According to ML-r2SCAN + SOC, RuAsP [P2/m] has a bandgap (r2SCAN, SOC included) of 0.35 eV. At the ML-r2SCAN + SOC level, orthorhombic C$_{15}$H$_{9}$Cl$_{3}$N$_{2}$O$_{4}$S [Pmm2, no. 25] shows a bandgap (r2SCAN, SOC included) of 2.33 eV. According to ML-r2SCAN + SOC, hexagonal RbSnSb [P6$_{3}$mc, no. 186] has a bandgap (r2SCAN, SOC included) of 0.36 eV. According to ML-r2SCAN + SOC, triclinic C$_{17}$H$_{17}$BrO$_{3}$ [P$\bar{1}$, no. 2] has a bandgap (r2SCAN, SOC included) of 3.33 eV.